Surrogate-model predictions

At the estimated r2SCAN+rVV10 level, a film of HfMo₂ (110) on Y₂BiO₂ (101) shows a work of interfacial separation of 2.57 J/m2.

According to estimated r2SCAN+rVV10, a film of Nb₅Ge₃ (110) on PdAs₂ (110) has a work of interfacial separation of 3.33 J/m2.

At the estimated r2SCAN+rVV10 level, a film of TaTe₂ (20-1) on Dy (10-11) shows a work of interfacial separation of 1.99 J/m2.

At the estimated r2SCAN+rVV10 level, a film of Ru₄Si₃ (001) on TiAl (110) shows a work of interfacial separation of 4.04 J/m2.

At the estimated r2SCAN+rVV10 level, a film of Mg (10-11) on Ta₂C (01-11) shows a work of interfacial separation of 2.84 J/m2.

At the estimated r2SCAN+rVV10 level, P63/mmc Zr(0001) on I41md TaAs(001) shows a work of interfacial separation of 4.47 J/m2.

At the estimated r2SCAN+rVV10 level, a film of YbIn (100) on LaNbO₄ (110) (remark: this method failed a lab check: work of separation) shows a work of interfacial separation of 1.09 J/m2.

According to estimated r2SCAN+rVV10, a film of WB (001) on Ti₂C (100) has a work of interfacial separation of 4.76 J/m2.

According to estimated r2SCAN+rVV10, a film of β-W (110) on Au (111) has a work of interfacial separation of 4.06 J/m2.

At the estimated r2SCAN+rVV10 level, Pnnm PtGe2(110) on P4/nmm NdOBr(001) (remark: this method failed a lab check: work of separation) shows a work of interfacial separation of 0.26 J/m2.

At the estimated r2SCAN+rVV10 level, Cmcm ScSi(010) on I41/amd Sn(110) shows a work of interfacial separation of 1.65 J/m2.

According to estimated r2SCAN+rVV10, a film of SnO (001) on Sr₂NI (11-20) has a work of interfacial separation of 0.3 J/m2.

At the estimated r2SCAN+rVV10 level, a film of tetragonal BaTiO₃ (110) on Ca₃AsN (100) shows a work of interfacial separation of 0.95 J/m2.

At the estimated r2SCAN+rVV10 level, F-43m AlAs(110) on P4/nmm LaCuOS(102) shows a work of interfacial separation of 1.07 J/m2.

According to estimated r2SCAN+rVV10, a film of InBi (102) on FePt (101) has a work of interfacial separation of 1.69 J/m2.

At the estimated r2SCAN+rVV10 level, P6/mmm ScB2(10-11) on P63/mmc Ti3Al(10-10) shows a work of interfacial separation of 3.68 J/m2.

At the estimated r2SCAN+rVV10 level, P42/mnm TiO2(100) on P-3m1 Tm2O2S(01-11) shows a work of interfacial separation of 0.9 J/m2.

According to estimated r2SCAN+rVV10, a film of Cr (100) on Tm₂O₂S (01-11) (remark: this method failed a lab check: work of separation) has a work of interfacial separation of 1.94 J/m2.

According to estimated r2SCAN+rVV10, a film of LaCuO₃ (01-12) on Hf₃Ge (110) has a work of interfacial separation of 9.46 J/m2.

At the estimated r2SCAN+rVV10 level, the PtCoO₂ (11−20) (delafossite structure)/Ag (001) interface (remark: this method has passed no lab check, and failed one on pairs that react) shows a work of separation (WoS) of 1.79 J/m2.

According to estimated r2SCAN+rVV10, a film of Pm (0001) on SrMg₂Bi₂ (0001) (remark: this method failed a lab check: work of separation) has a work of interfacial separation of 1.53 J/m2.

At the estimated r2SCAN+rVV10 level, R32 Ni3S2(01-12) on Pm-3m LaSn3(110) shows a work of interfacial separation of 2.53 J/m2.

At the estimated r2SCAN+rVV10 level, Ba(110) on Ti-ended Ti2SC(0001) (211 MAX structure) (remark: this method has passed no lab check, and failed one on pairs that react) shows a work of separation (WoS) of 1.68 J/m2.

According to estimated r2SCAN+rVV10, a film of ferroelectric orthorhombic HfO₂ (110) on KMgF₃ (100) has a work of interfacial separation of 1.34 J/m2.

According to estimated r2SCAN+rVV10, a film of Al (100) on YGa₂ (10-11) has a work of interfacial separation of 1.96 J/m2.

At the estimated r2SCAN+rVV10 level, a film of SnSe (100) (Pnma) on BaSiO₃ (001) shows a work of interfacial separation of 0.5 J/m2.

According to estimated r2SCAN+rVV10, a film of BaNiO₃ (10-10) on ZnPdF₆ (0001) has a work of interfacial separation of 1.13 J/m2.

According to estimated r2SCAN+rVV10, a film of SiGe (110) on PrOCl (001) has a work of interfacial separation of 0.31 J/m2.

At the estimated r2SCAN+rVV10 level, a film of BaHCl (101) on MgGeAs₂ (001) shows a work of interfacial separation of 0.7 J/m2.

According to estimated r2SCAN+rVV10, a film of CdTe (100) on BP (110) has a work of interfacial separation of 0.38 J/m2.

According to estimated r2SCAN+rVV10, R-3m KDyS2(10-11) on Pnma GeSe(100) has a work of interfacial separation of 0.36 J/m2.

According to estimated r2SCAN+rVV10, a film of InGaAs₂ (100) [zincblende (110)] on RbTmO₂ (10-14) has a work of interfacial separation of 0.59 J/m2.